# Surrogate-model predictions for possibly hypothetical materials (not simulated directly)

ML-r2SCAN + spin-orbit coupling run on La5Y5Si6N18 [Cm, No. 8] finished: energy separation of the spin-split conduction bands = 0.1 meV
ML-r2SCAN + spin-orbit coupling run on C10H18Zn2Sn [C2/c, No. 15] finished: energy separation of the spin-split conduction bands = 0.0 meV
ML-r2SCAN + spin-orbit coupling run on ordered Sr0.75Ca0.25O [Cmmm, No. 65] finished: energy separation of the spin-split conduction bands = 0.0 meV
ML-r2SCAN + spin-orbit coupling run on Sr2RhH5 [I4mm, No. 107] finished: energy separation of the spin-split conduction bands = 0.0 meV
ML-r2SCAN + spin-orbit coupling run on Fe2SnOsO6 [R-3, No. 148] finished: energy separation of the spin-split conduction bands = 0.0 meV
ML-r2SCAN + spin-orbit coupling run on RbCeBr5 [C2/c, No. 15] finished: energy separation of the spin-split conduction bands = 0.0 meV
ML-r2SCAN + spin-orbit coupling run on NiPd3S4 [P42/m, No. 84] finished: energy separation of the spin-split conduction bands = 0.0 meV
ML-r2SCAN + spin-orbit coupling run on TlY(BiO3)2 [R-3, No. 148] finished: energy separation of the spin-split conduction bands = 0.0 meV